Estimated by a model fitted to DFT

| Crystal | Theory | W$_{sep}$ [J/m2] |
|---|---|---|
| Fd-3m LaPt2(110) on Im-3m Nb(110) | estimated r²SCAN+rVV10 | 3.61 |
| TiC (100) [Fm-3m] with a Pt$_{2}$Si (101) [I4/mmm] overlayer | estimated r²SCAN+rVV10 | 2.14 |